Surrogate-model predictions (not calculations)

Calculations on Fe5Pt6Si (Immm, orthorhombic) with ML-r2SCAN meta-GGA yield a spin polarization at E_F of -42 %.